Estimates, from a fitted model

# ML-estimated volume modulus [gigapascals]; ML-estimated room-temperature thermal conductivity [W/(cm K)]; ML-estimated hardness [gigapascals]; ML-estimated melting temperature [K]; ML-estimated Debye temperature Θ_D [K]
Co1.6Mn0.4SiO4 = 140 0.0282 7.4 1554 540
HoFeGe = 104 0.0361 5.4 1695 300
Si7Os3 = 218 0.188 13.5 1843 480
RbInH2OF4 = 23.2 0.0124 1.54 788 240
Zr3PdS8 [P42/nmc] = 47.5 0.061 3.35 1460 270
Cs3N11 = 15.9 0.0143 0.95 576 160
Tb0.97Er0.03Sc5 = 51 0.107 0.80 1578 280
Fe6Si = 158 0.227 5.4 1528 440
Rb2IrO3 = 46.8 0.0191 3.62 1161 220
Na0.99Y0.01 = 6.6 1.25 0.076 365 150
RbCOF3 = 14.0 0.0101 0.88 464 210
Li6HgSb2O9 = 94 0.0225 3.98 1284 430
Cu4O5 = 121 0.055 5.0 1191 380
Cr0.0485V0.9215Sb2 = 84 0.0347 3.37 1240 250
Ti4FeO3 = 189 0.063 8.7 2024 560
Zn0.97Ti0.52Ge0.375Si1.125S5 = 37.5 0.0130 2.91 1185 300
Mn0.8Li0.2Ga2 = 82 0.147 4.33 999 350
Pr6S4ClP3 = 70 0.0164 4.12 1884 280
CoS1.7Se0.25 = 96 0.059 7.6 1266 430
Eu31Sn20 = 34.6 0.0142 1.96 1529 180
Ba2YCl0.05Cu2.95N7 = 86 0.0234 5.5 1298 340
CoGeH6O6 = 70 0.0216 2.69 750 520
Ta0.15Mo0.85B2 = 287 0.471 19.8 2561 750
YCu4Si12 = 117 0.159 9.8 1232 540